Estimated by a model fitted to DFT

## TaNi2(110) (I4/mmm) on a ZrB2(10-11) (P6/mmm) substrate
ML-predicted r2SCAN+rVV10 results
work of separation: 4.25 J/m²

## CdCN2(01-12) (R-3m) on a Bi2Se3(0001) (R-3m) substrate
ML-predicted r2SCAN+rVV10 results
work of separation: 0.38 J/m²

## K(110) (Im-3m) on a ScVO4(101) (I4_1/amd) substrate
ML-predicted r2SCAN+rVV10 results
remark: this method failed a lab check: work of separation
work of separation: 1.11 J/m²

## Nb3Te4(10-10) (P6_3/m) on a KI(100) (Fm-3m) substrate
ML-predicted r2SCAN+rVV10 results
remark: this method failed a lab check: work of separation
work of separation: 0.46 J/m²